# Surrogate-model predictions for known or invented materials (not first-principles results)

With ML-r²SCAN, we obtain for Hf15CrIn2N15 [P4/mmm] an atomization energy per atom of 7.0 eV/atom.
Calculations on Sc8GeAs5 [I-4] with ML-r²SCAN yield a maximum plasma energy ħω_p of 1.7 eV.
Calculations on In2Ga4O9(0001) surface [P63/mcm] with ML-r²SCAN yield an energy of occupied surface states above the valence band maximum of 0.30 eV.
Calculations on Ba2AlMg [P4/mmm] with ML-r²SCAN yield a spectral reflectance R(λ) at 450 nm of 59 %.